{"compound": "Mg6AlGeBiP", "space_group": "P-6", "method": "ML-r2SCAN+rVV10", "electronic density of states N(EF) with SO coupling [per eV per atom]": 0.18}
{"compound": "La5Co2Au2", "space_group": "Cmce", "method": "ML-DFT (r2SCAN)", "electronic density of states N(EF) with SO coupling [per eV per atom]": 0.8}